crystal	space group	functional	work function [eV]
MnNi₂(0 1 0)	Immm	ML-DFT (r2SCAN)	4.49